## SrZn$_{2}$As$_{2}$ (0001)/K$_{2}$HgO$_{2}$ (001) stack
ML-r2SCAN+rVV10 with HSE06 band edges results
valence band discontinuity ΔE$_{v}$ (positive if higher in SrZn$_{2}$As$_{2}$): 2.02 eV

## trigonal ordered Zn$_{3}$In$_{0.2}$Al$_{0.8}$ (P-3m1)
ML-DFT-r2SCAN results
bare plasma frequency ω$_{pl}$: 8.85 eV

## tetragonal Zr$_{3}$Si (P4$_{2}$/n)
ML-DFT-PBEsol results
bulk modulus B$_{0}$: 122 GPa

## V$_{6}$C$_{5}$ (10-12)/rhombohedral GeTe (11-20) interface
ML-r2SCAN+rVV10 with HSE06 band edges results
remark: this method failed a lab check
n-type barrier height: 0.55 eV

## NbN (100)/ZrS$_{3}$ monolayer contact
ML-r2SCAN+rVV10 results
work of separation without relaxation: 2.65 J/m²

## Mo (111)/h-BN monolayer contact
ML-r2SCAN+rVV10 results
work of separation without relaxation: 0.52 J/m²

## rhombohedral SbI$_{3}$ (R-3), $\mathrm{Sc_{Sb}}$ defect
ML-r2SCAN+rVV10 with HSE06 band edges results
remark: further charges may be stable
ε(0/-) − E$_{v}$: 2.36 eV

## (2-1-16)-oriented rhombohedral PbCd(BO$_{3}$)$_{2}$ surface (R-3), from the bulk band edges
ML-DFT-r2SCAN results
ionization potential: 7.42 eV

## NbH10C4OS2Br3 (P1)
ML-DFT-HSE06 results
predicted band gap E$_{g}$: 2.94 eV

## Al4Si (I4/mmm), (001) surface
ML-DFT-r2SCAN results
work function: 4.38 eV

## rhombohedral Tl$_{6}$WO$_{12}$ (R-3), $\mathrm{V_{Tl}}$ defect
ML-r2SCAN with HSE06 band edges results
remark: further charges may be stable
ε(+/0) − E$_{v}$: 1.26 eV

## cubic Tb$_{3}$Ag$_{3}$Bi$_{4}$ (I-43d)
ML-DFT-r2SCAN results
m$_{h}$*: 0.84 m0